Surrogate-model predictions

the AlN (101̄0) (P6₃mc)/Cu₂MgSiSe₄ (110) (Pmn2₁) interface was studied in ML-estimated r2SCAN+rVV10, where its work of separation equals 0.82 J/m².